Surrogate-model predictions

RbN3 (001) covered by HfRu (100) was studied in estimated r2SCAN+rVV10 (remark: this method failed a lab check: work of separation), where its work of separation per unit area equals 2.26 J/m2.
Within estimated r2SCAN+rVV10, Ca2PI (10-14) covered by CoAl (110) (remark: this method failed a lab check: work of separation) is found to have a work of separation per unit area of 1.14 J/m2.
Within estimated r2SCAN+rVV10, YOF (0001) covered by RbDyO2 (10-11) is found to have a work of separation per unit area of 0.28 J/m2.
Within estimated r2SCAN+rVV10, K3Sb (0001) covered by TbMg (111) (remark: this method failed a lab check: work of separation) is found to have a work of separation per unit area of 0.79 J/m2.
I41/amd Sn(110) on Pbca ZnAs(001) was studied in estimated r2SCAN+rVV10 (remark: this method failed a lab check: work of separation), where its work of separation per unit area equals 0.88 J/m2.
K(110) on Sr-ended SrSnO3(010) (orthorhombic perovskite structure) was studied in estimated r2SCAN+rVV10 (remark: this method failed a lab check: a work of adhesion's change between two substrates), where its interface separation energy equals 0.54 J/m2.
Within estimated r2SCAN+rVV10, Lu2Ti2O7 (110) covered by SrY2O4 (001) is found to have a work of separation per unit area of 1.5 J/m2.
Pm-3m NbRh3(100) on P63/mmc WS2(0001) was studied in estimated r2SCAN+rVV10 (remark: this method failed a lab check: work of separation), where its work of separation per unit area equals 1.67 J/m2.
Within estimated r2SCAN+rVV10, SnS2 (0001) covered by CoSi (111) (remark: this method failed a lab check: work of separation) is found to have a work of separation per unit area of 2 J/m2.
R32 Ni3S2(10-11) on Pmmn Cu3Ge(001) was studied in estimated r2SCAN+rVV10, where its work of separation per unit area equals 1.58 J/m2.
Within estimated r2SCAN+rVV10, Na(110) on Ga2O3(0001) (corundum structure) (remark: this method failed a lab check: a work of adhesion's change between two substrates) is found to have an interface separation energy of 1.5 J/m2.
cubic C (110) covered by V (110) was studied in estimated r2SCAN+rVV10 (remark: this method failed a lab check: work of separation), where its work of separation per unit area equals 7.25 J/m2.